The following values are all machine-learning estimates of the named functional's results, rather than calculations or measurements. Some random noise has been added.

For a system consisting of the Mo_Hf–Ni_Hf pair in orthorhombic hafnium(IV) oxide (Pca21), the surrogate hybrid DFT (HSE06) binding energy of the complex for neutral defects (energy released on pairing) is 1.87 eV.
Evaluating the attachment energy (one extra neutral interstitial joining a neutral cluster, positive if bound) for a single Ni interstitial trapped by the SbV cluster in diamond cubic Si (Fd-3m) with surrogate hybrid DFT (HSE06) gives 3.3 eV.
Note on a complex of tin substituting for germanium and interstitial vanadium in zinc-blende Si$_{0.5}$Ge$_{0.5}$ (chemically ordered alloy): binding energy (positive if they attract) (between neutral defects) with surrogate hybrid DFT (HSE06) is 0.5 eV.
Property: binding energy (positive if they attract) (between neutral defects); system: a Ni(i)-Sb(Ge) pair in zinc-blende SiGe (an ordered alloy); surrogate hybrid DFT (HSE06) value: about 0.3 eV.
The table lists the surrogate hybrid DFT (HSE06) binding energy E$_b$ (neutral defects, positive = bound) for the hafnium-antimony pair (Hf$_{\mathrm{i}}$–Sb$_{\mathrm{B}}$) in c-BN as -0.6 eV.
What does surrogate DFT (r2SCAN) give for the interface segregation energy (referenced to the dopant inside the semiconductor, negative if the best interface site attracts it) of an interface between IrGe and Si(111) containing a substitutional As atom (remark: an idealized interface)? about 0.00 eV.
We report the surrogate hybrid DFT (HSE06) binding energy for neutral pair from neutral constituents (energy cost of separating the pair) for the Pdᵢ-Oᵢ complex in alpha-Al₂O₃ (R-3c, No. 167) as 3.1 eV.
The relaxed separation energy per unit area for the Rh(001)/ZnGa2O4(001) (spinel type) interface with 0.80 ML of N (remark: not checked against measurements), according to surrogate DFT (r2SCAN), is about 0.15 J m⁻².
For the binding energy (neutral pair from neutral constituents, isolated defects minus complex) of Mg(Si)–O(Ge) in zinc blende Si₀.₅Ge₀.₅ (an ordered alloy), surrogate hybrid DFT (HSE06) yields 2.9 eV.
